Output of a DFT surrogate for possibly hypothetical materials

- In0.5Ga0.5As0.1875P0.375Sb0.4375/GaSb on GaSb(001): ML-HSE06 + spin-orbit coupling (remark: this method failed a lab check) hole barrier from the first layer into the second -0.27 eV